# Learned estimates of DFT results

| crystal | symmetry | functional | density of states at the Fermi energy [per eV per atom] |
|---|---|---|---|
| Sn5Sc | Cmmm, No. 65 | ML-r²SCAN | 0.546 |
| Ta3Mo | P2/m | ML-r²SCAN | 0.93 |
| Y5InAl2 | I4/mcm | ML-r²SCAN | 0.635 |
| Ba2InAlAs | P21/m, No. 11 | ML-r2SCAN+rVV10 | 0.411 |